1. interface between Mo(110) and W-terminated CuAl2-structured W2B(001): ML-r2SCAN+rVV10 interfacial spacing d 2.3 Å
2. AgMg(110) on WO3(010) (monoclinic tungsten trioxide structure): ML-r2SCAN+rVV10 interfacial spacing d 1.1 Å